a-Hf23.7La7.3Si2.1B1.7O65.2
functional: ML-r²SCAN+rVV10
remark: a learned potential made the glass
modulus of elasticity in tension: 120 GPa

AlSb (110) contacted by Ni2Si
functional: ML-DFT-r2SCAN
γ_int: 1.09 J/m²

CaZn3N2I2 in Pbca, (010) surface
functional: ML-r²SCAN+rVV10
ionisation energy: 5.45 eV

lead tin oxide (PbSn3O8) in P21/c, S_O, defect formation energy minimized over growth conditions
functional: ML-r²SCAN with HSE06 band edges
remark: further charges may be stable
formation energy with the Fermi level at midgap: 3.24 eV